largely disordered AlBe deposited on amorphous ZrO₂, with 4.5 interfacial O atoms per nm² by ML-DFT (r2SCAN) (remark: a learned potential made the glass; this method failed a lab check) → gate electrode EWF 3.57 eV
monoclinic Y₆Sb₃As₂Se (C2/m), neutral missing yttrium atom, Y-rich growth conditions by ML-r2SCAN+rVV10 → E_f 4.05 eV
In2GeSe (I-42d), Mg on In's site, in the growth that favours it most by ML-r2SCAN+rVV10 with HSE06 band edges (remark: further charges may be stable) → defect formation energy E^f for a mid-gap Fermi level 1.63 eV
monoclinic Sc₆HfZr₅ (C2/m) by ML-DFT (r2SCAN) → enthalpy of formation 0.07 eV/atom
fcc Cu(111)/TiSi₂(001) [Fddd] interface by ML-r2SCAN+rVV10 (remark: this method failed a lab check) → interface separation energy 3.27 J/m2
orthorhombic RbAgBr₂ (110) surface (Cmcm), from the bulk band edges by ML-hybrid DFT (HSE06) → IP 5.82 eV
AgCd2AlTe4 (I-42m), Cr on Al's site by ML-hybrid DFT (HSE06) (remark: further charges may be stable) → (0/-1) defect level above the top of the valence band 0.72 eV
cubic La₂O₃ (lanthanum oxide) (Ia3̄), substitutional zirconium impurity at the lanthanum site, optimal growth conditions for forming the defect by ML-r2SCAN with HSE06 band edges (remark: further charges may be stable) → defect formation energy E^f for a mid-gap Fermi level -1.06 eV
orthorhombic K₂TiP₂ (Ibam) by ML-r2SCAN+rVV10 → CBM effective mass 1.73 m_0
Mn2Sn4Rh3 (I4/mmm) by ML-DFT (r2SCAN) → bulk modulus 110 GPa
orthorhombic In₅Po₆Se₂ (Pccm) by ML-DFT (r2SCAN) (remark: without LO-TO splitting) → ω_max(Γ) 200 cm^-1
tetragonal ZnSnAs₂(100)/cubic Mg₂Sn(110) junction, coincidence cell 2 by ML-r2SCAN+rVV10 with HSE06 band edges → Ev(film) - Ev(substrate) -0.53 eV
CdTe/Hg₀.₃₇₅Cd₀.₆₂₅S₀.₂₅Te₀.₇₅ heterojunction grown on CdTe(001) by ML-HSE06 + spin-orbit coupling (remark: this method failed a lab check) → Ev(first layer) - Ev(second layer) -0.12 eV
In0.8125Ga0.1875As0.6875Sb0.3125/In0.25Ga0.75P on GaAs(001) by ML-HSE06 + spin-orbit coupling (remark: this method failed a lab check) → Ev(first layer) - Ev(second layer) 1.10 eV
LiBiO2 (P21/c) by ML-r2SCAN+rVV10 → estimated band gap Eg 2.69 eV
HfW2O8 (P213) by ML-DFT (r2SCAN) → ε_inf 3.36